Throughout this document, values are a machine-learned model's estimates of what the named functional would produce, not calculations or measurements. Some random noise has been added.

Q: What is the ML-predicted DFT (r2SCAN) interfacial segregation energy (energy at the preferred interface site, taking the semiconductor interior as zero) for one S atom in an interstitial position at the interface between VGe2 and Si(001) (remark: an idealized interface)? A: -3.1 eV.
For the impurity-modified work of separation of the Os(0001)/YF3(001) junction incorporating S at a dose of 1.3e15 cm^-2 (remark: not checked against measurements), ML-predicted DFT (r2SCAN) yields 0.4 J m⁻².
Here the Eb (neutral defects, positive if bound) for Ca on Si's site next to Pd on Si's site in diamond cubic Si (Fd-3m) is given by ML-predicted hybrid DFT (HSE06) as 1.8 eV.
The neutral-pair binding energy obtained with ML-predicted hybrid DFT (HSE06) for W on the Mo sublattice in the first coordination shell of Ru at a site normally held by Mo in 1L MoS2 is about 0.9 eV.
The ML-predicted DFT (r2SCAN) value of the work of separation (relaxed, with the impurity staying on whichever surface gives the lower energy) for TiAl(101)/La2SiO5(-101) with F at 9.7 atoms per nm² between film and substrate (remark: not checked against measurements) is 0.41 J m⁻².
[ML-predicted hybrid DFT (HSE06)] The binding energy (positive if they attract) (between neutral defects) for a lanthanum–chlorine defect pair (La_In–Cl_i) in CuAu-I ordered In0.5Ga0.5As (P-4m2, chemically ordered alloy) is 0.8 eV.
Within the ML-predicted DFT (r2SCAN) approximation, the relaxed work of separation (cost per unit area of detaching the film, with the impurity on the more favourable face) for V(110) in contact with Ti5Si3(10-10) across an interface containing an amount of O equivalent to 3/4 ML (remark: not checked against measurements) takes the value 1.9 J m⁻².
The ML-predicted hybrid DFT (HSE06) value of the stepwise interstitial binding energy for the Mo_i defect attached to a vacancy with four Al on neighbouring lattice sites in diamond-cubic Ge (Fd-3m) (remark: all defects neutral) is about 2.3 eV.
In this work, the work of separation after relaxation for In(101) on NaF(001) with 5.2e14 S atoms per square centimetre where the two meet (remark: not checked against measurements) at the ML-predicted DFT (r2SCAN) level is about 0.2 J m⁻².
In the case of Cl_i-Ge_Si in diamond cubic Si, the binding energy Eb (neutral defects, positive means attraction) from ML-predicted hybrid DFT (HSE06) is 0.3 eV.
If you need the pair binding energy for neutral pair from neutral constituents (positive if bound) for Ca on the Sc site complexed with Te on the O site in cubic scandium oxide, ML-predicted hybrid DFT (HSE06) gives about 1.6 eV.
For a system consisting of a pair made of interstitial sulfur and interstitial palladium in zircon (ZrSiO4), the ML-predicted hybrid DFT (HSE06) binding energy (positive if they attract) (between neutral defects) is 3.6 eV.
